ML-DFT-r2SCAN gives potassium in molybdenum at 450 K a segregation free energy at grain boundaries (ΔF_seg) of -2.31 eV.
ML-DFT-r2SCAN predicts that Tl in Ru at 600 K has a segregation free energy at grain boundaries (ΔF_seg) of -0.96 eV.